Approximate values from a learned model for materials that may not exist.

Calculations on tetragonal ordered Na₂Mg₀.₈₇₅Hg₀.₁₂₅GeO₄ (space group I4̄) with ML-G0W0 with spin-orbit coupling yield a predicted energy band gap of 5.4 eV. Calculations on rhombohedral Ca₃Ni₆PtC₂ (space group R3̄m) with ML-HSE06 yield a predicted energy band gap of 0.0 eV. With ML-HSE06, we obtain for monoclinic C₇H₇CuNO₆ (space group C2/c) a predicted energy band gap of 4.0 eV. Calculations on triclinic CaErSnB₂F₁₅ (space group P1̄) with ML-HSE06 (remark: 4f levels left out) yield a predicted energy band gap of 8.2 eV.